{"formula": "LuO₄Ta", "sg": "C2/c, monoclinic", "case": "Ta_Lu", "xc": "an ML model of the study of a defect (r2SCAN, against HSE06's band edges)", "remark": "further charges may be stable", "defect's formation energy in mid-gap, under the growth that favours it [eV]": -1.34}
{"formula": "Bi₄O₁₈P₆", "sg": "P1̄, triclinic", "case": "F_O, in the growth environment that most promotes this defect", "xc": "ML-r2SCAN+rVV10 with HSE06 band edges", "remark": "further charges may be stable", "formation energy with Fermi level in mid gap [eV]": 0.73}
{"formula": "ordered Ga₀.₅Al₀.₅As", "sg": "I4̄2d, tetragonal", "case": "P_As, in the growth environment that most promotes this defect", "xc": "ML-r2SCAN with HSE06 band edges", "remark": "further charges may be stable", "formation energy with Fermi level in mid gap [eV]": 0.13}
{"formula": "Ge₇HgTe₈", "sg": "R3m, rhombohedral", "case": "Hᵢ", "xc": "an ML model of the study of a defect (r2SCAN+rVV10, against HSE06's band edges)", "remark": "further charges may be stable", "defect's formation energy in mid-gap, under the growth that favours it [eV]": 1.53}
{"formula": "ordered BeGe₀.₅Si₀.₅As₂", "sg": "I4̄, tetragonal", "case": "Al_Si", "xc": "an ML model of the study of a defect (r2SCAN, against HSE06's band edges)", "remark": "further charges may be stable", "defect's formation energy in mid-gap, under the growth that favours it [eV]": -0.07}
{"formula": "Al₇N₈Y", "sg": "Cm, monoclinic", "case": "Va_N, in the growth environment that most promotes this defect", "xc": "ML-r2SCAN with HSE06 band edges", "remark": "further charges may be stable", "formation energy with Fermi level in mid gap [eV]": 1.01}
{"formula": "YSc3O6", "sg": "P21/m", "case": "F on O's site, in the growth that favours it most", "xc": "ML-r2SCAN with HSE06 band edges", "remark": "further charges may be stable", "formation energy with Fermi level in mid gap [eV]": -1.93}
{"formula": "CdSe", "sg": "P6₃mc, hexagonal", "case": "Naᵢ", "xc": "an ML model of the study of a defect (r2SCAN, against HSE06's band edges)", "remark": "further charges may be stable", "defect's formation energy in mid-gap, under the growth that favours it [eV]": -0.20}
{"formula": "HgS₃Si", "sg": "Pnma, orthorhombic", "case": "F_S, in the growth environment that most promotes this defect", "xc": "ML-r2SCAN+rVV10 with HSE06 band edges", "remark": "further charges may be stable", "formation energy with Fermi level in mid gap [eV]": 0.61}
{"formula": "SiC", "sg": "P63mc", "case": "Se on Si's site", "xc": "an ML model of the study of a defect (r2SCAN, against HSE06's band edges, with one trapped carrier's self-interaction removed)", "remark": "further charges may be stable", "defect's formation energy in mid-gap, under the growth that favours it [eV]": 5.22}
{"formula": "Bi₂Se₂Te", "sg": "R3̄m, rhombohedral", "case": "Pd_Se, in the growth environment that most promotes this defect", "xc": "ML-r2SCAN+rVV10 with HSE06 band edges", "remark": "further charges may be stable", "formation energy with Fermi level in mid gap [eV]": 1.08}
{"formula": "Ag₂In₂S₅Zn", "sg": "Cm, monoclinic", "case": "Ag_Zn, in the growth environment that most promotes this defect", "xc": "ML-r2SCAN with HSE06 band edges", "remark": "further charges may be stable", "formation energy with Fermi level in mid gap [eV]": 0.07}
{"formula": "Hg3ZnS4", "sg": "P-43m", "case": "Li on Hg's site, in the growth that favours it most", "xc": "ML-r2SCAN+rVV10 with HSE06 band edges", "remark": "further charges may be stable", "formation energy with Fermi level in mid gap [eV]": 0.32}
{"formula": "MgMo₂O₄", "sg": "Fd3̄m, cubic", "case": "Va_Mg, in the growth environment that most promotes this defect", "xc": "ML-r2SCAN with HSE06 band edges", "remark": "further charges may be stable", "formation energy with Fermi level in mid gap [eV]": 1.46}
{"formula": "ClS₂SbSn", "sg": "P2₁/m, monoclinic", "case": "Va_Sb, in the growth environment that most promotes this defect", "xc": "ML-r2SCAN+rVV10 with HSE06 band edges", "remark": "further charges may be stable", "formation energy with Fermi level in mid gap [eV]": 0.74}
{"formula": "As₂BLiRb₂", "sg": "Cmce, orthorhombic", "case": "Ba_Rb, in the growth environment that most promotes this defect", "xc": "ML-r2SCAN+rVV10 with HSE06 band edges", "remark": "further charges may be stable", "formation energy with Fermi level in mid gap [eV]": 0.73}
{"formula": "Ca₂O₄Si", "sg": "I4/mmm, tetragonal", "case": "As_Si, in the growth environment that most promotes this defect", "xc": "ML-r2SCAN with HSE06 band edges", "remark": "further charges may be stable", "formation energy with Fermi level in mid gap [eV]": 1.30}
{"formula": "Cs₂F₇Hg₂Rb", "sg": "I4/mmm, tetragonal", "case": "Ba_Cs, in the growth environment that most promotes this defect", "xc": "ML-r2SCAN with HSE06 band edges", "remark": "further charges may be stable", "formation energy with Fermi level in mid gap [eV]": 0.13}
{"formula": "O₁₉Sc₁₀", "sg": "P4₂/n, tetragonal", "case": "Sb_O, in the growth environment that most promotes this defect", "xc": "ML-r2SCAN+rVV10 with HSE06 band edges", "remark": "further charges may be stable", "formation energy with Fermi level in mid gap [eV]": 5.58}
{"formula": "O₂Ti", "sg": "P2₁/c, monoclinic", "case": "vanadium dopant on a titanium site, in the growth environment that most promotes this defect", "xc": "ML-r2SCAN with HSE06 band edges", "remark": "further charges may be stable", "formation energy with Fermi level in mid gap [eV]": 0.35}
{"formula": "Pb4Zr3TiO12", "sg": "P1", "case": "interstitial H, in the growth that favours it most", "xc": "ML-r2SCAN with HSE06 band edges", "remark": "further charges may be stable", "formation energy with Fermi level in mid gap [eV]": 0.57}
{"formula": "YCu2ScTeSe3", "sg": "P63mc", "case": "interstitial H", "xc": "an ML model of the study of a defect (r2SCAN, against HSE06's band edges)", "remark": "further charges may be stable", "defect's formation energy in mid-gap, under the growth that favours it [eV]": 1.40}
{"formula": "tetragonal Cu₂S", "case": "N_S, in the growth environment that most promotes this defect", "xc": "ML-r2SCAN with HSE06 band edges", "remark": "further charges may be stable", "formation energy with Fermi level in mid gap [eV]": 2.86}
{"formula": "Ag3NbS4", "sg": "P-43m", "case": "Ti on Nb's site, in the growth that favours it most", "xc": "ML-r2SCAN+rVV10 with HSE06 band edges", "remark": "further charges may be stable", "formation energy with Fermi level in mid gap [eV]": 0.10}
{"formula": "double perovskite O₆Sr₂TaY", "case": "Zn_Y, in the growth environment that most promotes this defect", "xc": "ML-r2SCAN with HSE06 band edges", "remark": "further charges may be stable", "formation energy with Fermi level in mid gap [eV]": -0.10}
{"formula": "Ba3Al2F12", "sg": "Pnnm", "case": "Se on F's site, in the growth that favours it most", "xc": "ML-r2SCAN with HSE06 band edges", "remark": "further charges may be stable", "formation energy with Fermi level in mid gap [eV]": 2.19}
{"formula": "ZnGaAlO4", "sg": "Imma", "case": "I on O's site", "xc": "an ML model of the study of a defect (r2SCAN, against HSE06's band edges)", "remark": "further charges may be stable", "defect's formation energy in mid-gap, under the growth that favours it [eV]": 3.47}
{"formula": "CaO₄S", "sg": "P6₂22, hexagonal", "case": "Sn_Ca, in the growth environment that most promotes this defect", "xc": "ML-r2SCAN with HSE06 band edges", "remark": "further charges may be stable", "formation energy with Fermi level in mid gap [eV]": 1.31}
{"formula": "Ba₂CaTe₃", "sg": "P3̄m1, trigonal", "case": "Li_Ca, in the growth environment that most promotes this defect", "xc": "ML-r2SCAN+rVV10 with HSE06 band edges", "remark": "further charges may be stable", "formation energy with Fermi level in mid gap [eV]": 0.46}
{"formula": "OSiSr₃", "sg": "Imma, orthorhombic", "case": "Pr_Sr, in the growth environment that most promotes this defect", "xc": "ML-r2SCAN with HSE06 band edges", "remark": "further charges may be stable", "formation energy with Fermi level in mid gap [eV]": 0.17}
{"formula": "Tl3Y3NpS8", "sg": "R-3m", "case": "Y vacancy, in the growth that favours it most", "xc": "ML-r2SCAN+rVV10 with HSE06 band edges", "remark": "further charges may be stable", "formation energy with Fermi level in mid gap [eV]": 0.93}
{"formula": "AuHg₂PdRb₂Sn₂Te₈", "sg": "C2, monoclinic", "case": "Va_Te, in the growth environment that most promotes this defect", "xc": "ML-r2SCAN with HSE06 band edges", "remark": "further charges may be stable", "formation energy with Fermi level in mid gap [eV]": 1.00}